Estimates, from a fitted model

For each compound: ML-estimated coefficient of thermal conductivity [W/(m K)]; ML-estimated enthalpy of formation [eV/atom]; ML-estimated volume per atom [Å³]
SrLi2GeO4 (I-42m): 3.82 -2.54 11.7
Rh0.268Zr0.402S2: 3.78 -1.06 20
Ho1.86Ni0.14O3: 4.43 -3.75 14.2
La2Ge2S7: 1.13 -1.42 24
LiIn0.96Ga0.04S2: 5.3 -1.10 22
LiY0.28Lu0.72F4: 3.85 -4.03 11.7
Cu3VS3.9Te0.1: 3.80 -0.63 19.7
NdBa4As12: 0.76 -0.86 27
PtTmSb: 3.01 -1.27 23
KBiSeO: 0.89 -1.13 24
Bi2Be2Ca: 6.0 -0.25 23
Sb2Ti4Co (I4/mcm): 3.49 -0.59 17.8
LuNi0.8CdCo3.2: 19.3 -0.20 14.8
Fe8Sr6S15: 1.53 -1.34 21
Li2.66As0.7Se0.34: 2.77 -0.97 16.1
Al0.79B0.21N: 13.7 -1.50 9.7
Mg2.82Zn0.18As2: 2.51 -0.73 22
Cu0.06Ni0.94: 138 -0.01 10.9
Sn3Ti2Sr5N10: 3.49 -0.97 15.1
SnCu3P7: 3.26 -0.16 17.9
Yb0.02CuSiN2O0.0291F0.0009: 11.0 -0.57 10.4
BaGeAs2: 2.42 -0.68 28
WCu2YLiO6: 1.50 -2.20 12.2
AlYTeSe2: 1.39 -1.44 29